Estimates, from a fitted model

# ML-estimated cell parameter c [Å]; ML-estimated bulk modulus B [GPa]; ML-estimated enthalpy of formation from the elements [eV/at.]
NdSiPb2 (P4/nmm) 9.44 58 -0.50
HfMn6Ge6 (P6/mmm) 7.89 146 -0.28
Sr2ZnCrS6 (I4/m) 10.16 58 -1.4
NaBa4NiO10C2 (I-42m) 14.39 75 -2.4
YRbO2 (R-3m) 20.54 86 -3.0
Ni4YGe8 (I4/mmm) 10.80 121 -0.38